Surrogate-model predictions

Formula; Symmetry; System; Method; Binding energy of the complex (isolated defects minus complex) for Fermi level at the host's own trapped hole's level [eV]
monoclinic HfO2; P21/c; Y_Hf–Co_i complex; ML-HSE06; 0.44